Machine-learning estimates, not calculations

formula & space group & system & functional & remark & result \\
\hline
4H-SiC & - & complex of a beryllium atom occupying a silicon site and an indium atom occupying a silicon site & estimated HSE06 & - & binding energy of the neutral pair 0.64 eV \\
CaF2 & Fm-3m & substitutional Y on the Ca site in the first coordination shell of a single Sc atom replacing Ca & surrogate HSE06 & - & binding energy (positive if they attract) (Sc_Ca(-1) + Y_Ca(+1) → Sc_Ca–Y_Ca(0)) 0.91 eV \\
bixbyite In2O3 & - & B on In's site next to Sn on In's site & ML-estimated HSE06 & - & energy gain upon B_In(0) + Sn_In(+1) → B_In–Sn_In(+1) 0.07 eV \\
Ru & P63/mmc & Al_Ru-V_Ru pair, hcp & surrogate r2SCAN & - & energy barrier for diffusion (excluding formation) 2.12 eV \\
wurtzite ZnO & P63mc & Sb_Zn substitutional defect next to substitutional In on the Zn site & ML-predicted HSE06 & - & fixed-charge binding energy for In_Zn(+1) + Sb_Zn(+2) → In_Zn–Sb_Zn(+3) -0.89 eV \\
monoclinic HfO2 & - & first-neighbour pair formed by Ag occupying one Hf site and Ta at a site normally held by Hf & ML-estimated HSE06 & shallow levels aren't counted & ε(0/-1) referenced to the valence band edge 1.5 eV \\
wurtzite AlN & P63mc & complex of substitutional As on the N sublattice and B replacing an Al atom & surrogate HSE06 & - & fixed-charge binding energy for As_N(+2) + B_Al(0) → As_N–B_Al(+2) 1.97 eV \\
zinc-blende CdTe & - & Ti_Cd-Be_i pair & surrogate HSE06 & - & equilibrium binding energy at mid-gap 0.23 eV \\
θ-Al2O3 & - & nearest-neighbor pair of hafnium on the aluminum site and a calcium atom occupying an aluminum site & ML-predicted HSE06 & shallow levels aren't counted & 0/-1 charge-state transition energy above the VBM 6.07 eV \\
rhombohedral LaAlO3 & - & one Lu atom in place of a host Al atom immediately neighbouring a single Ba atom replacing La & estimated HSE06 & shallow levels aren't counted & E(+2/+1) − E_VBM 0.06 eV \\
MgO & Fm-3m & single Nb atom replacing Mg directly beside an extra O atom between lattice sites & ML-estimated HSE06 & - & neutral binding energy 2.63 eV \\
cubic BN & - & Cl on N moving with a neighbouring V_N in the +1 charge state & ML-r2SCAN & - & activation energy for migration 7.61 eV \\
m-ZrO2 & - & nearest-neighbour pair of one Sn atom in place of a host Zr atom and substitutional Ti on the Zr site & estimated HSE06 & - & association energy for Sn_Zr(-2) + Ti_Zr(-1) → Sn_Zr–Ti_Zr(-3) -0.14 eV \\
SiGe, ordered as zinc blende (the real alloy is random) & - & diffusing Mn interstitials in charge state +2 & surrogate r2SCAN & - & long-range migration barrier 0.73 eV \\
2H-WSe2 & - & La on W's site next to Sb on W's site & ML-HSE06 & - & neutral-state association energy 0.73 eV \\
β-Si3N4 & - & carbon on the silicon site next to manganese substituting for silicon & estimated HSE06 & - & neutral complex dissociation energy 0.61 eV \\
La2O3 & P-3m1 & Mg in interstitial configuration [0], hexagonal & ML-estimated HSE06 & - & diffusion barrier 1.12 eV \\
silicon & - & Li_i interstitial beside S on the Si site & surrogate HSE06 & - & binding energy (Fermi level at mid-gap) 0.35 eV \\
wurtzite GaN & P63mc & complex of a vacant N site and an interstitial Mn atom at nearest-neighbour separation & surrogate HSE06 & shallow levels aren't counted & (+3/+2) level measured from the valence band maximum 0.64 eV \\
Hf0.5Zr0.5O2 in hafnia's polar orthorhombic form, with Hf and Zr in alternate (001) planes & - & Al_Zr-N_i complex & ML-estimated HSE06 & - & charge-conserving binding energy for Al_Zr(-1) + N_i(+1) → Al_Zr–N_i(0) 0.99 eV \\
diamond-cubic Ge & Fd-3m & S_Ge-C_i pair & estimated HSE06 & - & binding energy evaluated at mid-gap 2.07 eV \\
α-quartz SiO2 & P3221 & Na_i defect adjacent to Ca occupying one Si site & estimated HSE06 & - & binding energy for all-neutral constituents 6.92 eV \\
zinc-blende ZnS & F-43m & interstitial N atom and a single P atom replacing Zn on neighbouring sites & surrogate HSE06 & shallow levels aren't counted & location of ε(+2/+1) above the valence band edge 0.28 eV \\
GeO2 & P42/mnm & -6 state of Sr on Ge moving with a neighbouring V_Ge, rutile & ML-r2SCAN & - & kinetic barrier to long-range diffusion 2.61 eV \\
beta-Ga2O3 & C2/m & single Li interstitial with an interstitial Co atom as its nearest neighbour & ML-HSE06 & shallow levels aren't counted & CBM-referenced depth of ε(+3/+2) 2.05 eV \\
bixbyite Y2O3 & - & complex of sulfur substituting for oxygen and zinc in place of one yttrium atom & ML-predicted HSE06 & shallow levels aren't counted & transition level above valence band (+1/-1) 2.2 eV \\
anatase (TiO2) & - & Cl on O's site next to Se on O's site & ML-predicted HSE06 & - & pair binding energy for a Fermi level at the conduction band's bottom 0.04 eV \\
Si2N2O & - & C_N + V_N complex [+2], orthorhombic & ML-predicted r2SCAN & - & long-range migration barrier 3.91 eV \\
cuprite Cu2O & - & Cl atom occupying an O site beside Be substituting for Cu & ML-estimated HSE06 & - & Fermi-level-dependent binding energy at the valence band's top -0.82 eV \\
GaSb & F-43m & interstitial platinum diffusion, zinc-blende, charge +2 & estimated HSE06 & - & diffusion barrier 0.81 eV \\
zinc-blende GaAs & F-43m & Te substituting for As paired with Al occupying one Ga site at nearest-neighbour distance & ML-predicted HSE06 & - & binding energy (positive if they attract) (Al_Ga(0) + Te_As(+1) → Al_Ga–Te_As(+1)) -0.01 eV \\
antiferrodistortive strontium titanate & - & pair made of the vanadium interstitial and lutetium replacing strontium & surrogate HSE & - & binding energy (Lu$_{\mathrm{Sr}}^{•}$ + vanadium$_{\mathrm{i}}^{••}$ -> (Lu$_{\mathrm{Sr}}$–vanadium$_{\mathrm{i}}$)$^{•••}$, positive means attraction) 0.05 eV \\